Estimates, from a fitted model

Columns: ML-estimated melting temperature [K]; ML-estimated compression modulus [gigapascals]; ML-estimated Debye characteristic temperature [kelvin]; ML-estimated thermal conductivity [W/m·K]
DyNaF4: 1196, 76, 366, 4.23
Co5YbP3 (space group Cmcm): 1600, 184, 441, 3.72
Sn3Rb2TeI6Br6: 540, 10.8, 106, 0.295
LaSb3: 1316, 51, 207, 11.8
K3HoCl6: 1010, 17.0, 197, 1.23
LiSiSeN (space group Pnma): 1259, 63, 408, 6.6
Rb2CuF4 (space group R-3): 912, 33.8, 245, 1.39
Bi2TeF12: 542, 25.8, 206, 0.69
Cs2Ba3Mn3H5F25: 675, 24.7, 213, 1.04
FeCS3: 969, 40.4, 299, 3.91
In2Ru: 1379, 127, 315, 4.33
Dy2Zn: 1243, 53, 212, 8.8
LuSeF: 1889, 70, 260, 4.26
Ba3Fe0.2In1.8O6: 1664, 101, 302, 1.92
PdCa: 1325, 62, 234, 123
ordered In0.5Al0.5: 584, 54, 199, 123